an Al(111)/Sr-terminated SrZrO3(101) stack was studied in ML-r2SCAN+rVV10 (remark: this method failed a lab check), where its separation work equals 1.08 J/m².

Within ML-r2SCAN+rVV10, a Cu(111)/IrSi(011) stack (remark: this method failed a lab check) is found to have a separation work of 3.12 J/m².

Within ML-r2SCAN+rVV10, Ag(111) on MoC(10−11) (tungsten carbide structure) (remark: this method failed a lab check) is found to have a separation work of 2.33 J/m².

a Mo(110)/corundum-structured In2O3(01−12) stack was studied in ML-r2SCAN+rVV10 (remark: this method failed a lab check), where its separation work equals 2.88 J/m².

a CuZn(110)/Pt2Si(100) stack was studied in ML-r2SCAN+rVV10 (remark: this method failed a lab check), where its separation work equals 3.01 J/m².

a Cd(0001)/polar orthorhombic hafnia-structured ZrO2(110) stack was studied in ML-r2SCAN+rVV10 (remark: this method failed a lab check), where its separation work equals 0.80 J/m².

a Ni(111)/Mo-terminated MoC(0001) stack was studied in ML-r2SCAN+rVV10 (remark: this method failed a lab check), where its separation work equals 5.02 J/m².

Within ML-r2SCAN+rVV10, a Re(0001)/YAlO3(001) stack (remark: this method failed a lab check) is found to have a separation work of 1.70 J/m².

Within ML-r2SCAN+rVV10, CuPd(110) on TiB(210) (FeB structure) (remark: this method failed a lab check) is found to have a separation work of 4.03 J/m².

a W(110)/Si-terminated V3Si(111) stack was studied in ML-r2SCAN+rVV10 (remark: this method failed a lab check), where its separation work equals 4.82 J/m².

Within ML-r2SCAN+rVV10, TiN(001) on HfC(110) (rock salt structure) (remark: this method failed a lab check) is found to have a separation work of 2.92 J/m².

TiAl(101) on Co-ended CoSi(111) (FeSi structure) was studied in ML-r2SCAN+rVV10 (remark: this method failed a lab check), where its separation work equals 3.70 J/m².

a Ga(010)/Pb-terminated PbTiO3(100) stack was studied in ML-r2SCAN+rVV10 (remark: this method failed a lab check), where its separation work equals 0.58 J/m².

an Os(0001)/Sr-terminated SrZrO3(101) stack was studied in ML-r2SCAN+rVV10 (remark: this method failed a lab check), where its separation work equals 0.97 J/m².

Pd(111) on NaCl(110) (rock salt structure) was studied in ML-r2SCAN+rVV10 (remark: this method failed a lab check), where its separation work equals 0.70 J/m².

Bi(0001) on MoSi-ended Mo5Si3(110) (W5Si3 structure) was studied in ML-r2SCAN+rVV10 (remark: this method failed a lab check), where its separation work equals 1.54 J/m².

Cu3Au(111) on NaCl(110) (rock salt structure) was studied in ML-r2SCAN+rVV10 (remark: this method failed a lab check), where its separation work equals 0.51 J/m².

Within ML-r2SCAN+rVV10, a Sr(001)/LiF(001) stack (remark: this method failed a lab check) is found to have a separation work of 0.19 J/m².

Cu3Au(111) on Mo-ended Mo3Si(001) (A15 structure) was studied in ML-r2SCAN+rVV10 (remark: this method failed a lab check), where its separation work equals 3.23 J/m².

a CuPd(110)/VN(110) stack was studied in ML-r2SCAN+rVV10 (remark: this method failed a lab check), where its separation work equals 3.11 J/m².

Within ML-r2SCAN+rVV10, a Tl(0001)/Zr-terminated CaZrO3(010) stack (remark: this method failed a lab check) is found to have a separation work of 0.61 J/m².

a Ta(110)/PtSi(111) stack was studied in ML-r2SCAN+rVV10 (remark: this method failed a lab check), where its separation work equals 4.13 J/m².

Within ML-r2SCAN+rVV10, a RuAl(110)/β-gallia-structured Al2O3(100) stack (remark: this method failed a lab check) is found to have a separation work of 0.65 J/m².

Within ML-r2SCAN+rVV10, Al3Sc(111) on Sr-ended SrZrO3(010) (orthorhombic perovskite structure) (remark: this method failed a lab check) is found to have a separation work of 1.03 J/m².